At the ML-RPBE level, a (001) slab of Y5PtIn4 (space group P4/mmm, no. 123) shows a ΔE_OH* (RPBE) of -2.07 eV.

According to ML-RPBE, a (110) slab of FeCo (space group Pm-3m, no. 221) has an E_ads(H) from RPBE of -0.46 eV.

At the ML model of the study of adsorption in HSE06+D4 (starting from r2SCAN's structures) level, a (010) slab of Zn3Si2GeAu6Se3S9 (space group Cm, no. 8) shows a ΔE_ads(CO) at the HSE06-D4 level of -0.67 eV.

According to ML-RPBE, a (110) slab of ZrTaZn4 (space group F-43m, no. 216) has an E_ads(H) from RPBE of -0.79 eV.

According to ML-RPBE, the (21-31) surface of BePtO3 (space group R-3c) has an E_ads(S) from RPBE of -0.30 eV.

At the ML-BEEF-vdW, on RPBE's structures level, a (014) slab of Ti4Ge3Si (space group P2_1/m, no. 11) shows a BEEF-vdW oxygen adsorption energy E_ads of -1.41 eV.

According to ML-RPBE, a (120) slab of IrSnAs (space group Pmn2_1, no. 31) has an E_ads(O) from RPBE of 0.86 eV.

At the ML-RPBE level, a (11-20) slab of La3Ge2 (space group R-3, no. 148) shows an E_ads(H) from RPBE of -0.74 eV.